| crystal | space group | method | result |
|---|---|---|---|
| Na4Hf3S8 | C2/c | ML-r2SCAN | formation energy with SOC -1.7 eV atom⁻¹ |
| Ag2AuBr3Cl3 | P-1 | ML-r2SCAN + SOC | spin splitting ΔEVB 0.0 meV |
| Ni7AsP2 | I4/mmm | ML-r2SCAN | reflectance at 633 nm 56 % |
| ZnNi4Sn6 | I-42m | ML-r2SCAN | imaginary dielectric function ε2 (interband only) at 3 eV 17 |
| MnClO4 | C2/m | ML-r2SCAN+rVV10 | vibrational Helmholtz energy A_vib at 1000 K -191 meV per atom |
| ScInO3 | P6_3cm | ML-r2SCAN | highest longitudinal piezoelectric charge constant d 2 pC/N |
| Rb2KLaBr6 | P2_1/c | ML-r2SCAN+rVV10 shifted to the HSE06 gap | birefringence at 589 nm 0.006 |
| PdIrZn3 | Cmcm | ML-r2SCAN | reflectance at 550 nm 55 % |